Machine-learning estimates, not calculations

We ran surrogate HSE06 on Al on Hf's site next to Ca on Hf's site in polar orthorhombic HfO2 in Pca21 (remark: shallow levels aren't counted) and found that its (0/-1) level measured from the valence band maximum is 1.01 eV.
We ran ML-predicted HSE06 on Li substituting for Ga immediately neighbouring a vacancy on the In sublattice in In0.5Ga0.5As, with In and Ga in alternate (001) planes (the real alloy is mostly random) (remark: shallow levels aren't counted) and found that its -1/-2 level, VBM-referenced is 0.49 eV.
When Sr on the Si site beside N at an O site in α-quartz SiO2 is calculated with ML-predicted HSE06 (remark: shallow levels aren't counted), the position of the 0/-1 level above the VBM is 3.07 eV.
We ran surrogate HSE06 on a P_Ga substitution next to Si in place of one Ga atom in monoclinic Ga2O3 (remark: shallow levels aren't counted) and found that its ε(+3/+1) referenced to the valence band edge is 3.35 eV.
When F at a site normally held by O directly beside Lu substituting for Mg in rock-salt MgO is calculated with ML-estimated HSE06 (remark: shallow levels aren't counted), the location of ε(+1/0) above the valence band edge is 5.93 eV.
When a Sc_B substitution beside F replacing a N atom in bulk hexagonal BN is calculated with surrogate HSE06 (remark: shallow levels aren't counted), the position of the +1/0 level above the VBM is 3.23 eV.
We ran surrogate HSE06 on a complex of substitutional magnesium on the zirconium sublattice and yttrium on the zirconium site in monoclinic ZrO2 (remark: shallow levels aren't counted) and found that its transition level above valence band (-1/-3) is 1.7 eV.
We ran ML-predicted HSE06 on the nearest-neighbour configuration of Se on the O sublattice and a single Y atom replacing Si in Si2N2O in Cmc21 (remark: shallow levels aren't counted) and found that its +3/+2 ionization level above the VBM is 0.57 eV.
When a single Fe interstitial as a nearest neighbour of As substituting for Ge in diamond-cubic Ge in Fd-3m is calculated with ML-estimated HSE06 (remark: shallow levels aren't counted), the +2/+1 thermodynamic level (from VBM) is 0.15 eV.
We ran ML-estimated HSE06 on the first-neighbour pair formed by S on the As sublattice and interstitial Li in cubic GaAs (remark: shallow levels aren't counted) and found that its +2/0 level relative to the VBM is 1.14 eV.
When calcium in place of one titanium atom paired with a manganese interstitial in tetragonal SrTiO3 in I4/mcm is calculated with estimated HSE06 (remark: shallow levels aren't counted), the position of the +4/+2 level above the VBM is 0.59 eV.
We ran surrogate HSE06 on the C_O-Cl_O complex in wurtzite ZnO (remark: shallow levels aren't counted) and found that its transition level above valence band (+1/0) is 1.62 eV.